LaCu2GeAs (space group P4/nmm, no. 129) | ML-r2SCAN (remark: probably metallic, and in good metals electrons carry most of the heat) | minimum lattice thermal conductivity: 0.80 W/(m K)
potassium silver arsenide (K3Ag3As2) (space group R-3m), substitutional thulium on the silver site, in the growth environment that most promotes this defect | ML-r2SCAN+rVV10 with HSE06 band edges (remark: further charges may be stable) | formation energy with Fermi level at valence band top (charge 0): 3.7 eV
C9H13Cl2F3Al (space group P-1, no. 2) | ML-r2SCAN+rVV10 shifted to the HSE06 gap | birefringence at 589 nm: 0.3
NdMgAl13Ag6 (space group I4/mmm, no. 139) | ML-r2SCAN | interband ε2 (1.25 eV): 44
Sc3TiZn2 (space group P4/mmm, no. 123) | ML-r2SCAN | elastic constant (C11): 123 GPa
YNi2AsSi (space group Imm2) | ML-r2SCAN | reflectance (450 nm): 42 %
TaCu2Ag (space group Ama2) | ML-r2SCAN | states at the Fermi level: 0.46 per eV per atom
K5Pt2Ir (space group I4/mcm) | ML-r2SCAN | estimated band gap with spin-orbit coupling: 0.0 eV
C14H12ClNO2S (space group P-1, no. 2) | ML-r2SCAN+rVV10 | distance to the next conduction band: 0.0 eV
NaEuPSe4 (space group Ama2, no. 40) | ML-PBEsol+U | largest longitudinal g: 189 mV m/N
Ca2AsI(0001) (R-3m) deposited on InGaAs2(100) (P-4m2) [zincblende (110)] | ML-r2SCAN+rVV10 with HSE06 band edges | conduction offset (film less substrate): 1.3 eV
YAu4Sb (space group F-43m, no. 216) | ML-r2SCAN | hydrostatic bulk modulus: 116 GPa